{"formula": "LuIn(BO3)2", "sg": "R-3", "case": "(0001) surface", "xc": "ML-r2SCAN+rVV10", "surface energy γ [J/m^2]": 1.53}
{"formula": "(01-12)-oriented WO3 surface", "sg": "P-3c1", "xc": "ML-r2SCAN+U+rVV10", "surface energy γ [J/m^2]": 0.70}
{"formula": "Ti3As2", "sg": "Pnma", "case": "(001) surface", "xc": "ML-r2SCAN+rVV10", "surface energy γ [J/m^2]": 1.86}
{"formula": "(010)-oriented Tl4SiCS6 surface", "sg": "P-1", "xc": "ML-r2SCAN+rVV10", "surface energy γ [J/m^2]": 0.24}
{"formula": "(101)-oriented Ti2Rh9Zn surface", "sg": "P4/mmm", "xc": "ML-r²SCAN", "surface energy γ [J/m^2]": 2.36}
{"formula": "(10-12)-oriented CaMn5 surface", "sg": "P6/mmm", "xc": "ML-LDA", "surface energy γ [J/m^2]": 2.01}
{"formula": "(11-21)-oriented Y4C2SbS surface", "sg": "P-6m2", "xc": "ML-r²SCAN", "surface energy γ [J/m^2]": 1.14}
{"formula": "(10-10)-oriented YCuGe surface", "sg": "P-62m", "xc": "ML-r²SCAN", "surface energy γ [J/m^2]": 1.54}